The Au–Ti exchange defect in Ti3Mn2Ge3Au9 (P63mc) (charge: 0) was studied in ML-DFT (r2SCAN), where its formation energy of a pair of neighbouring anti-site defects equals 0.74 eV. Within ML-r2SCAN+rVV10, C15H18N2O4 (P-1) is found to have a mh* of 10.3 m_0. Within ML-DFT (r2SCAN), CrRh2Cu (Pmmm) is found to have a G of 91 GPa. Fr2NaScF6 (Fm-3m) was studied in ML-DFT (r2SCAN), where its ion-clamped dielectric constant equals 2.39. Within ML-DFT (r2SCAN), Sr2Pt4Al3(101) (Cmce) is found to have a work function φ of 3.33 eV. Within ML-DFT (r2SCAN), crystalline Ti3Al on amorphous ZrO2 (remark: a learned potential made the glass; this method failed a lab check) is found to have an effective metal work function of 3.65 eV. amorphous Y0.7La0.3O0.91N0.39 on 4H-SiC was studied in ML-r2SCAN with hybrid band edges (remark: a learned potential made the glass; this method failed a lab check), where its ΔEc (Y0.7La0.3O0.91N0.39 minus 4H-SiC) equals -0.37 eV. fluorite CaF2(111) deposited on orthorhombic Cs2S3(010) was studied in ML-r2SCAN+rVV10 with HSE06 band edges, where its valence band offset Ev(CaF2) − Ev(Cs2S3) equals -5.46 eV. Within ML-r2SCAN+rVV10, Mn3VS6 (P1) is found to have a G of 30.7 GPa. Within ML-r2SCAN+rVV10 with HSE06 band edges, rhombohedral Fe2O3(01-12) deposited on columbite CaNb2O6(100) is found to have a valence band offset Ev(Fe2O3) − Ev(CaNb2O6) of 0.98 eV. Ca2Te3O8 (C2/c) was studied in ML-r2SCAN+rVV10, without spin-orbit coupling, averaged at 300 K, over all directions, where its avg. mh* equals 4.8 m_0. Within ML-DFT (r2SCAN), VCo (Pm-3m) (remark: without LO-TO splitting) is found to have a highest-frequency Γ mode without LO–TO splitting of 232 cm-1. Within ML-r2SCAN with HSE06 band edges, the WNi4/CdTe(001) contact (remark: this method failed a lab check) is found to have a Schottky barrier height for electrons of 0.54 eV. ordered Zn5In0.5Ga1.5O8 (Fm-3m) was studied in ML-DFT (r2SCAN), where its mh* equals 1.80 m_0. the Ga0.25Al0.75Sb/InSb0.125As0.875 heterojunction, (001) orientation, at the in-plane lattice constant of InP was studied in ML-HSE06 + SOC (remark: this method failed a lab check), where its valence band offset Ev(Al0.75Ga0.25Sb) − Ev(InAs0.875Sb0.125) equals 0.24 eV. Within ML-r2SCAN+rVV10, amorphous S0.66La0.24Ag0.1 (remark: a learned potential made the glass) is found to have a formation energy of -1.34 eV/atom. Within ML-r2SCAN+rVV10, La5P3O15(010) (Pnc2) (from the bulk band edges) is found to have an IP of 6.32 eV. Sm on Ag's site in Ag2CdSiTeSe3 (Cm) (in the growth that favours it most) was studied in ML-r2SCAN+rVV10 with HSE06 band edges (remark: further charges may be stable), where its formation energy ΔEf with the Fermi level at the center of the bandgap equals 2.31 eV. Ba2CaIn2P4 (C2/m) was studied in ML-r2SCAN+rVV10 (remark: without LO-TO splitting), where its highest-frequency Γ mode without LO–TO splitting equals 321 cm-1. Within ML-DFT (r2SCAN), CaMg2Sb2 (P2/m) is found to have an isotopically pure average lattice thermal conductivity at 300 K (r2SCAN, BTE) of 4.3 W/m·K. Within ML-hybrid DFT (HSE06), a lead vacancy in CsPbBi (Pnma) (remark: further charges may be stable) is found to have a (0/−) defect level above the top of the valence band of 0.69 eV. Within ML-r2SCAN+rVV10 with HSE06 band edges, hexagonal MoS2(0001) deposited on cubic SrF2(110) is found to have a valence band offset Ev(MoS2) − Ev(SrF2) of 3.10 eV. Within ML-DFT (r2SCAN), La10In3Ni22Ag12Au12 (P-3) is found to have an estimated energy band gap of 0.00 eV. Y3Hf5N8(0001) (R-3m) was studied in ML-DFT (r2SCAN), where its hydrogen adsorption energy calculated with the r²SCAN functional equals -1.31 eV.